These calculated values have been blurred a little, so none is exact

compound, space group, case, method, result
HfO2, Pca21, Ta on Hf's site next to Y on Hf's site, approximate hybrid DFT (HSE06), trap level Et − Ev (+1/0) 0.23 eV
sapphire (Al2O3), -, complex of substitutional Ge on the Al site and substitutional Ge on the Al site, approximate hybrid DFT (HSE06), binding energy (> 0 is attractive) for Ge_Al^-1 + Ge_Al^+1 → (Ge_Al–Ge_Al)^0 0.45 eV